Compound  Theory  Remark  Threshold shift [V]
amorphous SiO2/HfO2 interface with 3.6×10¹⁴ cations per cm² (50% Mg, 50% Sc) added as an oxide layer  ML-DFT-r2SCAN  a learned potential made the glass; this method failed a lab check; the HfO2 is largely crystalline  -0.26
amorphous SiO2/HfO2 with an oxide layer of 75% V and 25% Eu  ML-DFT-r2SCAN  a learned potential made the glass; this method failed a lab check; the HfO2 is largely crystalline  -0.26
amorphous SiO2/HfO2 stack with a layer of aluminum oxide at a cation areal density of 10.9×10¹⁴ cm⁻²  ML-DFT-r2SCAN  a learned potential made the glass; this method failed a lab check; the HfO2 is largely crystalline  0.20
a-SiO2/a-HfO2 heterostructure with a ternary oxide interlayer of 75 cation% Eu and 25 cation% Rb  ML-DFT-r2SCAN  a learned potential made the glass; this method failed a lab check; the HfO2 is largely crystalline  -0.85
a-SiO2/a-HfO2 heterostructure with a ternary oxide interlayer of 50 cation% Nb and 50 cation% Y  ML-DFT-r2SCAN  a learned potential made the glass; this method failed a lab check; the HfO2 is largely crystalline  -0.20
amorphous SiO2/HfO2 with an oxide layer of 50% Gd and 50% Sc, at 3.6×10¹⁴ cations/cm²  ML-DFT-r2SCAN  a learned potential made the glass; this method failed a lab check; the HfO2 is largely crystalline  -0.30
amorphous SiO2/HfO2 with an oxide layer of Te, at 10.9×10¹⁴ cations/cm²  ML-DFT-r2SCAN  a learned potential made the glass; this method failed a lab check; the HfO2 is largely crystalline  -0.91
a-SiO2/a-HfO2 heterostructure with a ternary oxide interlayer of 75 cation% Ca and 25 cation% B  ML-DFT-r2SCAN  a learned potential made the glass; this method failed a lab check; the HfO2 is largely crystalline  -0.72
amorphous SiO2/HfO2 stack with a layer of tantalum oxide at a cation areal density of 3.6×10¹⁴ cm⁻²  ML-DFT-r2SCAN  a learned potential made the glass; this method failed a lab check; the HfO2 is largely crystalline  -0.22
amorphous SiO2/HfO2 with an oxide layer of 75% Ti and 25% Sc  ML-DFT-r2SCAN  a learned potential made the glass; this method failed a lab check; the HfO2 is largely crystalline  -0.07
amorphous SiO2/HfO2 stack with a layer of silver oxide  ML-DFT-r2SCAN  a learned potential made the glass; this method failed a lab check; the HfO2 is largely crystalline  -0.95
a-SiO2/a-HfO2 heterostructure with a ternary oxide interlayer of 50 cation% Ag and 50 cation% Ta  ML-DFT-r2SCAN  a learned potential made the glass; this method failed a lab check; the HfO2 is largely crystalline  -0.67
amorphous SiO2/HfO2 stack with a layer of beryllium oxide at a cation areal density of 3.6×10¹⁴ cm⁻²  ML-DFT-r2SCAN  a learned potential made the glass; this method failed a lab check; the HfO2 is largely crystalline  0.05
a-SiO2/a-HfO2 heterostructure with a ternary oxide interlayer of 50 cation% Li and 50 cation% Nd  ML-DFT-r2SCAN  a learned potential made the glass; this method failed a lab check; the HfO2 is largely crystalline  -0.73
a-SiO2/a-HfO2 heterostructure with a ternary oxide interlayer of 50 cation% Be and 50 cation% W  ML-DFT-r2SCAN  a learned potential made the glass; this method failed a lab check; the HfO2 is largely crystalline  0.01
a-SiO2/a-HfO2 heterostructure with a ternary oxide interlayer of 75 cation% Yb and 25 cation% Sr  ML-DFT-r2SCAN  a learned potential made the glass; this method failed a lab check; the HfO2 is largely crystalline  -0.53
a-SiO2/a-HfO2 heterostructure with a ternary oxide interlayer of 50 cation% In and 50 cation% W  ML-DFT-r2SCAN  a learned potential made the glass; this method failed a lab check; the HfO2 is largely crystalline  -0.20
a-SiO2/a-HfO2 heterostructure with a ternary oxide interlayer of 75 cation% Pm and 25 cation% Zr  ML-DFT-r2SCAN  a learned potential made the glass; this method failed a lab check; the HfO2 is largely crystalline  -0.44
a-SiO2/a-HfO2 heterostructure with a ternary oxide interlayer of 50 cation% Al and 50 cation% V  ML-DFT-r2SCAN  a learned potential made the glass; this method failed a lab check; the HfO2 is largely crystalline  0.03
a-SiO2/a-HfO2 heterostructure with a ternary oxide interlayer of 75 cation% In and 25 cation% Po  ML-DFT-r2SCAN  a learned potential made the glass; this method failed a lab check; the HfO2 is largely crystalline  -0.44
a-SiO2/a-HfO2 heterostructure with a ternary oxide interlayer of 75 cation% B and 25 cation% Y  ML-DFT-r2SCAN  a learned potential made the glass; this method failed a lab check; the HfO2 is largely crystalline  -0.23
a-SiO2/a-HfO2 heterostructure with a ternary oxide interlayer of 75 cation% Ac and 25 cation% Ti  ML-DFT-r2SCAN  a learned potential made the glass; this method failed a lab check; the HfO2 is largely crystalline  -0.49
a-SiO2/a-HfO2 heterostructure with a ternary oxide interlayer of 75 cation% Sc and 25 cation% Zr  ML-DFT-r2SCAN  a learned potential made the glass; this method failed a lab check; the HfO2 is largely crystalline  -0.10
a-SiO2/a-HfO2 heterostructure with a ternary oxide interlayer of 75 cation% Ga and 25 cation% Yb  ML-DFT-r2SCAN  a learned potential made the glass; this method failed a lab check; the HfO2 is largely crystalline  0.04